Estimates, from a fitted model

# ML-estimated coefficient of thermal conductivity [W m⁻¹ K⁻¹]; ML-estimated characteristic Debye temperature [K]
Al10 Cd3 Te18 is 1.47 198
Ge0.52Sn0.48 is 17.2 271
Eu5 O12 Sc3 is 4.43 438
PrNiRu is 10.5 206
WS is 25.4 273
Ni1 Sb3 is 21.3 239
La3 O7 Ta1 (No. 20) is 1.35 403
Cu3 Nb1 S3 Se1 is 2.98 282
Hf6BeIn3Cl15 (C2/c) is 1.04 175
ZnSnP1.14As0.86 is 3.36 316
CuCo0.3Sn1.7S4 is 1.15 282
F12 Mg4 W1 is 3.52 480
BaZr0.94In0.06O2.95 is 5.2 531
Li0.85Na0.15InS2 is 3.55 277
Cu1 O2 Pb1 is 3.34 238
Gd7 Rb1 S11 is 1.18 263
N4 Ti3 is 7.1 768
Ca3.8Ce0.2Bi3 is 0.78 180
Ag1 In9 Se14 is 1.37 180
Zn0.51Mg0.49Se is 4.97 263
Te1 Tm7 is 7.2 188
Hf3Zr3Pb4 is 8.9 218
Ag1 Bi2 Cl1 Te3 is 0.420 149
Ca0.69Be0.31O is 6.8 626
Mg1 O2 is 14.5 816
B2 Ca1 S4 (No. 70) is 3.67 370
Gd3 K3 Pd2 Se10 is 1.01 178
As2 Ru1 Zr2 (No. 194) is 5.7 358
Mg0.9Be0.1Te is 3.56 206
Sc0.2Yb1.8Si2O7 is 4.19 500
LiTlTe is 0.63 130
ordered K1.8Li0.2Te is 1.27 169